Properties predicted by machine learning for materials that may not exist:

[ML-r²SCAN, quasi-harmonic to first order] monoclinic Bi4O3(BO3)2 (P2_1/c, no. 14): mean linear thermal expansion coefficient at room temperature from r2SCAN = 8.9 10⁻⁶/K
[ML-r²SCAN, quasi-harmonic to first order] trigonal CaIn3Ge4 (P-3m1, no. 164): mean linear thermal expansion coefficient at room temperature from r2SCAN = 12.0 10⁻⁶/K
[ML-r²SCAN+rVV10, quasi-harmonic to first order] monoclinic Y4ZnSe2S (P2/m, no. 10): mean linear thermal expansion coefficient at room temperature from r2SCAN = 10.9 10⁻⁶/K
[ML-r²SCAN, quasi-harmonic to first order] Na7La8Mg9 (P-3m1): mean linear thermal expansion coefficient at room temperature from r2SCAN = 22.4 10⁻⁶/K
[ML-r²SCAN, quasi-harmonic to first order] cubic Tb4MgZn6Al6 (Im-3m, no. 229): mean linear thermal expansion coefficient at room temperature from r2SCAN = 14.6 10⁻⁶/K
[ML-r²SCAN, quasi-harmonic to first order] Ta2WNb (Fm-3m): mean linear thermal expansion coefficient at room temperature from r2SCAN = 6.0 10⁻⁶/K
[ML-r²SCAN, quasi-harmonic to first order] tetragonal LiCa4N5 (I4/m, no. 87): mean linear thermal expansion coefficient at room temperature from r2SCAN = 17.1 10⁻⁶/K
[ML-r²SCAN, quasi-harmonic to first order] Mg6Ta2NbC2N7 (P63mc): mean linear thermal expansion coefficient at room temperature from r2SCAN = 7.3 10⁻⁶/K
[ML-r²SCAN] Zr18Sc6Mn3CoBi8 (P4/mmm): mean linear CTE at room temperature = 10.2 10⁻⁶/K
[ML-r²SCAN+rVV10, quasi-harmonic to first order] monoclinic SiNi10Bi3O3 (Pc, no. 7): mean linear thermal expansion coefficient at room temperature from r2SCAN = 12.9 10⁻⁶/K
[ML-r²SCAN, quasi-harmonic to first order] B1 potassium fluoride: mean linear thermal expansion coefficient at room temperature from r2SCAN = 30.1 10⁻⁶/K
[ML-r²SCAN] ScAlTiO5 (P4/nmm): mean linear CTE at room temperature = 5.7 10⁻⁶/K
[ML-r²SCAN+rVV10] cubic ordered Ga0.75Al0.25Sb (P-43m, no. 215): mean linear CTE at room temperature = 5.9 10⁻⁶/K
[ML-r²SCAN] cubic Mn3V (Pm-3m, no. 221): mean linear CTE at room temperature = 13.9 10⁻⁶/K
[ML-r²SCAN] monoclinic Ti2TaC (C2/m, no. 12): mean linear CTE at room temperature = 6.0 10⁻⁶/K
[ML-r²SCAN+rVV10] rhombohedral Mo3As4S16 (R-3, no. 148): mean linear CTE at room temperature = 13.4 10⁻⁶/K